1. tetragonal Be2ZnN2 (beryllium zinc nitride) (space group I4/mmm, tetragonal): ML-r2SCAN, quasi-harmonic to first order r²SCAN orientation-averaged coefficient of linear thermal expansion at 300 K 6.8 10⁻⁶/K
2. β-Ga1.5Al0.5O3/β-Al0.5In0.25Ga1.25O3 heterostructure, (010) orientation, at the in-plane lattice constant of β-Al0.5Ga1.5O3: an ML model of a dielectric-dependent hybrid+SOC (remark: this method failed a lab check) VBO (β-Al0.5Ga1.5O3 − β-Al0.5In0.25Ga1.25O3) -0.05 eV
3. orthorhombic Ca2Ga2Se2S3(001) surface (space group Pbca, orthorhombic): ML-r2SCAN meta-GGA surface energy σ 0.45 J/m^2
4. cubic CuInNi4Se8 (copper indium nickel selenide) (space group F-43m, cubic), paired Cu-on-In and In-on-Cu antisites, charge: 0: ML-r2SCAN meta-GGA energy required to interchange two atoms on nearby lattice sites 0.33 eV
5. PbFCl-type dysprosium oxide chloride: ML-r2SCAN meta-GGA average electron effective mass 0.66 mₑ
6. hexagonal titanium (space group P6_3/mmc, hexagonal), dilute Mo impurity: ML-r2SCAN meta-GGA E_sol relative to the pure solute element 0.59 eV
7. orthorhombic Cs4In3GaSi2P8 (space group P2_12_12, orthorhombic): ML-r2SCAN+rVV10, quasi-harmonic to first order r²SCAN orientation-averaged coefficient of linear thermal expansion at 300 K 15.2 10⁻⁶/K
8. La4Al12Ag3Te4 (space group P4/mmm): ML-r2SCAN meta-GGA estimated energy band gap 0.00 eV
9. bilayer SnPS3: ML-r2SCAN+rVV10 (remark: this method failed a lab check) reversible work of separation per unit interface area 0.241 J/m^2
10. amorphous Zn50W29Si21 oxide: ML-r2SCAN+rVV10 (remark: a learned potential made the glass) energy of formation -2.17 eV/atom
11. fcc copper, dilute Ru impurity: ML-r2SCAN meta-GGA E_sol relative to the pure solute element 1.06 eV
12. RaB2Se4 (space group Cccm), interstitial B: ML-HSE06 hybrid DFT (remark: further charges may be stable) charge-state transition level (1-/0) referenced to the VBM 2.13 eV
13. SrAl6Sb2Te14 (space group R-3m): ML-r2SCAN meta-GGA estimated energy band gap 0.23 eV
14. trigonal EuCd2P2 (europium cadmium phosphide) (space group P-3m1, trigonal), (01-13) slab: ML-r2SCAN meta-GGA surface energy σ 0.68 J/m^2
15. rhombohedral TlAu3In6GeTe13(01-12) surface (space group R3, rhombohedral): ML-r2SCAN+rVV10 surface energy σ 0.37 J/m^2
16. amorphous Hf73Nb15Ta12 oxide: ML-r2SCAN+rVV10 (remark: a learned potential made the glass) E-modulus 133 GPa
17. amorphous La55Sc25Sb20 oxynitride with 30% N: ML-HSE06 hybrid DFT (remark: a learned potential made the glass) estimated band gap Eg including band-tail states 3.34 eV
18. tetragonal ScNb4O4 (scandium niobium oxide) (space group I4/m, tetragonal): ML-r2SCAN meta-GGA intraband plasma frequency 3.51 eV
19. monoclinic Rb8As5Au7 (space group C2/m, monoclinic): ML-r2SCAN+rVV10 average electron effective mass 0.41 mₑ
20. film of MgAu on GaN(000-1): ML-r2SCAN meta-GGA interfacial energy per unit area (γ_int) 1.31 J/m^2
21. triclinic C17H12MnNO4 (space group P-1, triclinic): ML-r2SCAN+rVV10 average electron effective mass 9.5 mₑ
22. triclinic La12Sn5O28 (lanthanum tin oxide) (space group P1, triclinic): ML-r2SCAN+rVV10 bulk modulus B 131 GPa
23. crystalline Mo3ZrC4 electrode on SiO2: ML-r2SCAN meta-GGA (remark: a learned potential made the glass) work of separation W_sep without relaxation 0.78 J/m^2
24. Hf(0001) on BaWO4(001) (scheelite structure): ML-r2SCAN+rVV10 with HSE06 band edges n-SBH 1.36 eV